{"compound": "Nb5Se4(110) [I4/m] on a ruthenium monosilicide (100) [P2_13] substrate", "method": "ML-r2SCAN+rVV10 with HSE06 band edges", "remark": "this method failed a lab check", "ΦBn [eV]": 0.45}
{"compound": "MoZrO4", "space_group": "#13", "system": "neutral V_O, oxygen-rich environment", "method": "ML-r2SCAN", "E_form [eV]": 5.22}
{"compound": "non-crystalline (TiO2)0.86(HfO2)0.104(Al2O3)0.036", "method": "ML-r2SCAN with HSE06's shift", "remark": "a learned potential made the glass; this method failed a lab check", "estimated Eg (Tauc) [eV]": 4.05}
{"compound": "TaV5Ge2RhW4", "space_group": "#156", "method": "ML-r2SCAN", "modulus of rigidity [GPa]": 114}
{"compound": "C5H11O6P", "space_group": "#2", "system": "O_i", "method": "ML-r2SCAN with HSE06 band edges", "remark": "further charges may be stable", "donor level (+1/0) above Ev [eV]": 1.02}
{"compound": "Gd3BiS6", "space_group": "Cmc21", "system": "S vacancy", "method": "ML-HSE06", "remark": "further charges may be stable", "donor level (+1/0) above Ev [eV]": 1.84}
{"compound": "HfZr7TaV7In32", "space_group": "P-1", "method": "ML-r2SCAN", "modulus of rigidity [GPa]": 48.7}
{"compound": "amorphous Ca32O37Lu31 at 2.679 g/cm³", "method": "ML-r2SCAN", "remark": "a learned potential made the glass", "static dielectric constant": 15.3}
{"compound": "Na2Fe9Te2At10Cl7", "space_group": "P21", "method": "ML-r2SCAN+U+rVV10", "modulus of rigidity [GPa]": 6.8}
{"compound": "YDy2Rb3Te6", "space_group": "#12", "system": "neutral V_Y, yttrium-rich environment", "method": "ML-r2SCAN+rVV10", "E_form [eV]": 7.47}
{"compound": "single-layer zirconium diselenide/tantalum nitride (100)", "method": "ML-r2SCAN+rVV10 with HSE06 band edges", "remark": "this method failed a lab check", "ΦBn [eV]": 0.24}
{"compound": "Sc2KPS2", "space_group": "#164", "system": "(0001)-oriented surface", "method": "ML-r2SCAN", "IP [eV]": 1.26}
{"compound": "Sr2AsH", "space_group": "P21/c", "method": "ML-r2SCAN+rVV10", "hole effective mass mp* [m₀]": 0.99}
{"compound": "Ga4Ir3NiY2", "space_group": "#115", "method": "ML-r2SCAN", "ωp [eV]": 4.07}
{"compound": "SnCr4Cl5F7", "space_group": "#1", "system": "(0 1 0)-oriented surface, from the bulk band edges", "method": "ML-r2SCAN+U", "IP [eV]": 5.78}
{"compound": "UAgLi2Se4", "space_group": "#10", "system": "(1 0 0)-oriented surface", "method": "ML-r2SCAN", "E_vac − EF [eV]": 4.97}
{"compound": "non-crystalline P0.54Ge0.46O1.019N0.834", "method": "ML-r2SCAN+rVV10", "remark": "a learned potential made the glass", "formation energy relative to the pure elements [eV per atom]": -1.33}
{"compound": "IrOs/a-ZrO2 gate stack", "method": "ML-r2SCAN", "remark": "a learned potential made the glass", "unrelaxed work of adhesion [J m-2]": 2.26}
{"compound": "Ir4Sc11", "space_group": "#136", "method": "ML-r2SCAN", "ωp [eV]": 1.37}
{"compound": "TiSiSe3", "space_group": "#12", "method": "ML-r2SCAN", "hole effective mass mp* [m₀]": 2.21}
{"compound": "amorphous Al2Zn2O5 on monolayer MoS2", "method": "ML-r2SCAN with hybrid band edges", "remark": "a learned potential made the glass; this method failed a lab check", "conduction band discontinuity (Al2Zn2O5 relative to MoS2) [eV]": 1.52}
{"compound": "monolayer WS2 on Ta2Se", "method": "ML-r2SCAN+rVV10 with HSE06 band edges", "remark": "this method failed a lab check", "ΦBn [eV]": 0.25}
{"compound": "La6Nd4Zr2O19", "space_group": "Cm", "method": "ML-HSE06", "ε_inf": 3.99}
{"compound": "In5Ir6Ti", "space_group": "#65", "system": "(0 1 0)-oriented surface", "method": "an ML model of the study of adsorption in HSE06+D4 (starting from r2SCAN+rVV10's structures)", "ΔE_ads(CO) at the HSE06-D4 level [eV]": -1.97}